Surrogate-model predictions

surrogate HSE06 predicts that a Mn interstitial beside Re in place of one Hf atom in monoclinic HfO2 in P21/c (remark: shallow levels aren't counted) has a transition level above valence band (+5/+4) of 1.46 eV.
ML-estimated HSE06 gives substitutional La on the Ga site next to the Mn_Ga substitutional defect in monoclinic Ga2O3 a binding energy (positive if they attract) (La_Ga(0) + Mn_Ga(0) → La_Ga–Mn_Ga(0)) of 0.22 eV.